Rough figures, taken from calculations and perturbed at random.

The value we adopt for the approximate r2SCAN energy barrier for three-dimensional migration of O diffusing interstitially in zinc blende ZnS (F-43m, No. 216, -2 charge state) is 1.90 eV.
The approximate HSE06 result for the binding energy Eb (positive = bound) for neutral pair from neutral constituents of a Zr–La defect pair (ZrHf–LaHf) in o-hafnium oxide (Pca2_1, No. 29) is about 0.26 eV.
Q: What is the approximate r²SCAN+rVV10 with HSE06 band edges conduction band offset of PtS with respect to Sc2O3 for P42/mmc PtS(101) on Ia-3 Sc2O3(100)? A: -1.6 eV.
Entry for As in a void of the film (site 3, with 3 Ti, 3 Ge and 2 Si as neighbours) at a contact of amorphous Ti0.50(Si,Ge)0.50 on Si0.5Ge0.5, sample 5: approximate r²SCAN (VASP, relaxed) electron injection barrier shift = about -0.15 eV.
Checked the approximate r2SCAN metastable acceptor ionization energy (0/-) for a Ta–Ca defect pair (TaHf–CaHf) in monoclinic hafnium oxide (P2_1/c, No. 14) and got 0.5 eV.
Using approximate r²SCAN+rVV10 with HSE06 band edges, we find that the conduction band offset of CaGa2As2 with respect to PbTiO3 for rhombohedral CaGa2As2(10-14) deposited on tetragonal PbTiO3(100) is about 0.73 eV.
The approximate r2SCAN data give the ΔE_seg (bulk Si → interface) for C in place of Ge or Si at the interface of Si0.5Ge0.5 on Si(110) (1.19×10¹⁴ per cm²) (remark: the alloy is an ordered stand-in) as -0.1 eV.
Method: approximate r²SCAN+rVV10 with HSE06 band edges; property: conduction band offset of WTeSe with respect to MoTeSe; structure: a vertical WTeSe/MoTeSe heterostructure of monolayers; value: 0.61 eV.
With the approximate r2SCAN functional, the peak energy of the highest guest-atom jump for Ru migration by the vacancy mechanism in Ag (Fm-3m, fcc, on Ag's site, paired with a vacancy of Ag) works out to 1.34 eV.
For a Ge–F defect pair (GeAl–FO) in α-alumina, approximate HSE06 gives the binding energy Eb (positive = bound) for neutral pair from neutral constituents as 4.31 eV.
Based on approximate HSE06, the energy barrier for three-dimensional migration for As diffusing interstitially in zinc blende cadmium telluride (F-43m, No. 216, -1 charge state) is estimated at about 1.3 eV.
We report the approximate HSE06 + spin-orbit coupling conduction band offset of In0.25Al0.75As0.8125P0.1875 with respect to In0.5625Ga0.4375As0.0625P0.9375 for In0.5625Ga0.4375As0.0625P0.9375/In0.25Al0.75As0.8125P0.1875 on a (001) GaAs substrate as about -0.11 eV.
In the approximate HSE06 (VASP, unrelaxed) description of arsenic replacing silicon at site 1 (surrounded by 3 Ge and 1 Si) in atomic layer 1 of sample 15 of an amorphous Ti0.50(Si,Ge)0.50 contact on Si0.5Ge0.5, the electron injection barrier shift is -0.7 eV.
At the approximate HSE06 level, the binding energy Eb (positive = bound) for neutral pair from neutral constituents for C on Ge's site next to interstitial H in diamond-cubic Ge (Fd-3m) is about 1.11 eV.
Evaluating the valence band offset of arsenene with respect to PtSe2 for a vertical PtSe2/arsenene heterostructure of monolayers (remark: this method failed a lab check: barrier for holes) with approximate r²SCAN+rVV10 with HSE06 band edges gives about 0.1 eV.
For a system consisting of monolayer BiOI on Hf(0001), the approximate r²SCAN+rVV10 unrelaxed separation energy per unit area is about 0.73 J m-2.
For O on P's site next to O on P's site in zinc-blende InP (F-43m), the approximate HSE06 metastable donor ionization energy (+/0) is about 1.00 eV.
